Machine-learning estimates, not calculations

| Formula | System | Method | Remark | Transition level for +2/+1 relative to the VBM [eV] |
|---|---|---|---|---|
| polar orthorhombic HfO2 | 1NN complex of one W atom in place of a host Hf atom with the V_Hf defect | estimated HSE06 | shallow levels aren't counted | 0.96 |